compound	space group	system	theory	remark	result
Sr3Si2As4	C2/c, #15	Sn on the As site (Sn_As), under the most favorable growth conditions for the defect	ML-r2SCAN+rVV10 with HSE06 band edges	further charges may be stable	formation energy with Fermi level in mid gap 1.4 eV
HgZnSe2	Cm	Dy on Hg's site, in the growth that favours it most	ML-r2SCAN+rVV10 with HSE06 band edges	further charges may be stable	formation energy with Fermi level in mid gap 0.9 eV
CsYGa4Sb4P4	P-1	Y on Ga's site, in the growth that favours it most	ML-r2SCAN with HSE06 band edges	further charges may be stable	formation energy with Fermi level in mid gap 1.7 eV
LaNbO4	I41/amd	interstitial O, in the growth that favours it most	ML-r2SCAN with HSE06 band edges	further charges may be stable	formation energy with Fermi level in mid gap 1.8 eV
ordered BaTe0.75S0.25	R3m, #160	interstitial N atom (N_i)	an ML model of the study of a defect (r2SCAN, against HSE06's band edges)	further charges may be stable	defect's formation energy in mid-gap, under the growth that favours it 2.6 eV
TeMoO6	Amm2, #38	N on the O site (N_O)	an ML model of the study of a defect (r2SCAN, against HSE06's band edges)	further charges may be stable	defect's formation energy in mid-gap, under the growth that favours it 4.6 eV
ScSbSe3	Pnma, #62	Se-on-Sb antisite (Se_Sb), under the most favorable growth conditions for the defect	ML-r2SCAN+rVV10 with HSE06 band edges	further charges may be stable	formation energy with Fermi level in mid gap 1.0 eV
Ba2HfSe4	P21/m, #11	Se-site vacancy (V_Se)	an ML model of the study of a defect (r2SCAN, against HSE06's band edges)	further charges may be stable	defect's formation energy in mid-gap, under the growth that favours it 1.5 eV
Sr2YBiO6	Pn-3, #201	interstitial Y (Y_i), under the most favorable growth conditions for the defect	ML-r2SCAN with HSE06 band edges	further charges may be stable	formation energy with Fermi level in mid gap 3.7 eV
copper selenophosphate	Pmn21, #31	S on the Se site (S_Se), under the most favorable growth conditions for the defect	ML-r2SCAN with HSE06 band edges	further charges may be stable	formation energy with Fermi level in mid gap 0.1 eV
SmBiS3	Pnma, #62	Pb on the Bi site (Pb_Bi)	an ML model of the study of a defect (r2SCAN+rVV10, against HSE06's band edges)	further charges may be stable	defect's formation energy in mid-gap, under the growth that favours it 0.2 eV
CdAl3SnAs5	C222, #21	interstitial H atom (H_i), under the most favorable growth conditions for the defect	ML-r2SCAN+rVV10 with HSE06 band edges	further charges may be stable	formation energy with Fermi level in mid gap 1.8 eV
RbNa2CuO2	I4mm	interstitial O, in the growth that favours it most	ML-r2SCAN with HSE06 band edges	further charges may be stable	formation energy with Fermi level in mid gap 1.1 eV
monazite-type thorium(IV) silicate	-	O-site vacancy (V_O), under the most favorable growth conditions for the defect	ML-r2SCAN with HSE06 band edges	further charges may be stable	formation energy with Fermi level in mid gap 0.6 eV
antimony(III) selenide	Pnma, #62	Sn on the Sb site (Sn_Sb), under the most favorable growth conditions for the defect	ML-r2SCAN+rVV10 with HSE06 band edges	further charges may be stable	formation energy with Fermi level in mid gap 0.2 eV
Ga4CO8	C2/m	C on Ga's site, in the growth that favours it most	ML-r2SCAN with HSE06 band edges	further charges may be stable	formation energy with Fermi level in mid gap 1.4 eV